Machine-learning estimates, not calculations

| Formula | Functional | Remark | Work of separation W$_{sep}$ [J/m^2] |
|---|---|---|---|
| R-3c Cr$_{2}$O$_{3}$ (10-11)/Pnma SrHfO$_{3}$ (001) interface | estimated r²SCAN+rVV10 | - | 1.88 |
| Pnma Cd$_{2}$GeAs$_{4}$ (100)/R-3 YI$_{3}$ (0001) interface | estimated r²SCAN+rVV10 | - | 0.22 |
| P6/mmm TaB2(10-11) on C2/m SrBi2O4(100) | estimated r²SCAN+rVV10 | this method failed a lab check: work of separation | 0.73 |
| I-43d Y$_{2}$C$_{3}$ (110)/I4/mcm Mo$_{5}$Si$_{3}$ (110) interface | estimated r²SCAN+rVV10 | - | 2.91 |
| P6$_{3}$/mmc NbSe$_{2}$ (0001)/P6$_{3}$/mcm Ti$_{5}$Si$_{3}$ (0001) interface | estimated r²SCAN+rVV10 | - | 2.12 |
| Pnma Nb$_{2}$C (100)/Fm-3m BaS (100) interface | estimated r²SCAN+rVV10 | this method failed a lab check: work of separation | 1.25 |
| P63/mmc C(0001) on Pm-3m Sr3SnO(100) | estimated r²SCAN+rVV10 | - | 0.94 |
| I-42d CuGaTe$_{2}$ (110)/R-3m Bi$_{2}$Se$_{3}$ (0001) interface | estimated r²SCAN+rVV10 | - | 0.2 |